Throughout this document, values are a machine-learned model's estimates of what the named functional would produce, not calculations or measurements. Some random noise has been added.

The entry for the Ti_i defect sitting between the amorphous Zr0.6Tm0.4O1.54N0.17 film and the Si(001) surface (remark: an idealized interface; a learned potential made the glass) records the ML-r2SCAN interface segregation energy (lowest-energy interface site minus semiconductor bulk site) as about -7.4 eV.
Evaluating the work of separation for an overlayer of Sb(0001) on Al2O3(0001) (corundum structure) with F at 10.2 atoms per nm² at the buried interface (remark: this method failed a lab check: a work of adhesion's change between two substrates) with ML-r2SCAN+rVV10 gives 1.4 J/m2.
The ML-HSE06 functional places the complex binding energy (sum of the two neutral formation energies minus that of the neutral pair) for an extra Li atom between lattice sites directly beside a single Ru atom replacing Sn in litharge-type SnO at about 2.0 eV.
Result for the As_F substitutional defect as a nearest neighbour of interstitial Pt in fluorite CaF2 (remark: all defects neutral), ML-HSE06 level, pair binding energy: 6.6 eV.
The predicted binding energy for the W_i defect as a nearest neighbour of Ni at an interstitial site in 3C-SiC (remark: all defects neutral), using ML-HSE06, is 2.0 eV.
Density functional theory with ML-r2SCAN+rVV10 puts the separation energy per unit area (after relaxation, impurity kept on the side that minimizes the energy) for Ag(111) deposited over F impurities at 5.3e14 cm⁻² on Si-ended A15-type V3Si(111) (remark: this method has passed no lab check, and failed one on pairs that react) at 1.0 J/m2.
What does ML-r2SCAN give for the dopant segregation energy (positive if the dopant prefers the semiconductor interior to every interface site) of an interstitial N atom placed at the ScPd3-on-Si(111) interface (remark: an idealized interface)? -1.2 eV.
Property: neutral-pair binding energy (positive when the pair is more stable than its separate neutral parts); system: a defect pair in Ge with the Na_Ge substitutional defect next to Si occupying one Ge site; ML-HSE06 value: 0.6 eV.
The interface segregation energy (lowest-energy interface site minus semiconductor bulk site) for a single Ru interstitial in the interfacial region of Mo3Ge/Si(110) (remark: an idealized interface), according to ML-r2SCAN, is about -2.24 eV.
ML-r2SCAN segregation energy (final minus initial energy as the dopant leaves the semiconductor interior for the best interface site) for an interstitial Cu atom at an interface site in the In (body-centred tetragonal)/Si(111) stack (remark: an idealized interface): -1.4 eV.
The entry for one Sb atom in place of a host Si atom at the interface of HfOs on Si(110) (remark: an idealized interface) records the ML-r2SCAN interfacial segregation energy as about -0.18 eV.
The ML-HSE06 binding energy (separated minus paired, all defects neutral) for a pair of adjacent defects in silicon comprising a single Se atom replacing Si and one Sn atom in place of a host Si atom is 0.9 eV.
If you need the segregation energy per atom (most stable interface position minus a position inside the semiconductor) for interstitial Li at the buried interface of ScAs-covered Ge(111) (remark: an idealized interface), ML-r2SCAN gives 0.02 eV.
Turning to interstitial Nb held at the vacancy-centred Bi3V cluster in germanium, the ML-HSE06 neutral-interstitial binding energy amounts to 1.28 eV.
For monolayer MoTe2 containing an extra Cu atom on the monolayer and the Zn-on-Te substitution as nearest neighbours (remark: all defects neutral), the pairwise binding energy expected from ML-HSE06 is 1.23 eV.
The table lists the ML-HSE06 pair stabilization energy (energy saved by combining two neutral defects into a neutral complex) for the As-on-O substitution in the first coordination shell of a single Zr atom replacing Hf in HfSiO4 (I41/amd) as -0.3 eV.
